{"formula": "melt-quenched amorphous Ge19As20Se61", "xc": "ML-r²SCAN+rVV10", "remark": "a learned potential made the glass", "ρ [g/cm3]": 4.23}
{"formula": "melt-quenched amorphous Ag30Sb12Te42Se16", "xc": "ML-r²SCAN+rVV10", "remark": "a learned potential made the glass", "ρ [g/cm3]": 6.74}